Surrogate-model predictions

| Crystal | Functional | Work of separation [J/m²] |
|---|---|---|
| R-3m HgIn(11-20) on Pnma NiSi(111) | ML-predicted r²SCAN+rVV10 | 2.2 |
| β′-NbRu (110) covered by TaN (11-20) (P-6m2) | ML-predicted r²SCAN+rVV10 | 4.4 |